Estimates, from a fitted model

# ML-estimated E_g [eV]; ML-estimated energy of formation [eV/atom]
RbErZnS3 | 3.32 -1.76
RbMnHCO3 | 4.47 -1.65
BNi0.85Mn0.15S3 | 1.18 -0.54
SbAl3Pb3Ge2O14 | 3.84 -2.21
cubic In0.53Ga0.47Bi0.05As0.95 (F-43m) | 0.56 -0.31
KLi2BO2.97S0.03 | 5.81 -2.41
Sr8.007Ge2.043Bi7.949Te1.44Se22.56 | 0.67 -1.05
Ag2HgBr4 (silver tetrabromomercurate) | 2.62 -0.56
tetragonal Ag2BaSiS4 (I-42m) | 2.39 -1.06
In1.8Ga0.2CuS3.5 | 1.56 -0.67
orthorhombic Sb1.94Y0.06Se3 (Pnma) | 1.11 -0.31
Zn2Ti0.95Ge0.05O4 | 3.40 -2.44
Mg0.5Zn0.5As2O6 | 4.48 -1.70
Ca2CuMoO6 | 1.93 -2.42
Tl2Hg2.92Co0.08Te4 | 0.86 -0.21
Pnma Na3B6IN0.02O9.98 | 5.57 -2.51
CaAs2CO8 | 5.27 -1.88
Ca0.6Ba2.4N2 | 1.17 -0.71
monoclinic Sr2NdNbO6 (C2/m) | 3.91 -3.34
Cd0.67Zn0.5S0.5Te0.33 | 1.48 -0.55
P63mc Be0.03Zn0.97O | 3.34 -1.84
K2MgSi2.82Ge0.18Se8 | 2.73 -0.96
Na2O4GeCa | 4.75 -2.39
hexagonal NaSnSb (P6_3mc) | 0.37 -0.29
Lu2NiMnO5.64Te0.36 | 2.16 -2.73
EuScP2O8 | 3.72 -3.22
Pb3PSe4Cl | 1.59 -0.49
CaIn2Se4 | 2.16 -1.09
Li2Sn2Hg3Te8 | 0.65 -0.38
GdO(NO3) | 4.75 -1.82
Nd0.7Pr0.3TaO4 | 4.46 -3.50
CeBe3As1.5P1.5 | 0.49 -0.77